Estimated by a model fitted to DFT

P4/mmm SrNb4O6(001) on Fm-3m Pd(100) was studied in ML-estimated r2SCAN+rVV10, where its work of separation per unit area equals 1.9 J m-2.

Within ML-estimated r2SCAN+rVV10, the rhombohedral CrI$_{3}$ (0001)/trigonal CaMg$_{2}$N$_{2}$ (0001) interface is found to have a work of separation per unit area of 0.41 J m-2.

the rhombohedral Sb$_{2}$TeSe$_{2}$ (0001)/rhombohedral TlErS$_{2}$ (0001) interface was studied in ML-estimated r2SCAN+rVV10, where its work of separation per unit area equals 0.24 J m-2.

the tetragonal TaMoN (001)/rhombohedral Bi (01$\bar{1}$2) interface was studied in ML-estimated r2SCAN+rVV10, where its work of separation per unit area equals 1.01 J m-2.

Within ML-estimated r2SCAN+rVV10, Pnma Sb2Se3(101) on Fd-3m ZnGa2O4(100) is found to have a work of separation per unit area of 0.88 J m-2.

the rhombohedral Fe$_{2}$O$_{3}$ (0001)/cubic SrO (100) interface was studied in ML-estimated r2SCAN+rVV10, where its work of separation per unit area equals 1.69 J m-2.

Within ML-estimated r2SCAN+rVV10, Fm-3m ZrB12(100) on Pna21 ZnGeN2(010) (remark: this method failed a lab check: work of separation) is found to have a work of separation per unit area of 3.55 J m-2.

the cubic LaZn (110)/tetragonal Cr$_{5}$B$_{3}$ (001) interface was studied in ML-estimated r2SCAN+rVV10, where its work of separation per unit area equals 3.29 J m-2.